Values estimated by a neural network for materials that may not exist (not simulated directly).

formula	symmetry	method	ideal PCE at 0.5 μm absorber thickness (direct transitions only) [%]
Zn3Si2O8	P21/c	ML-r²SCAN+U shifted to the HSE06 gap	0.2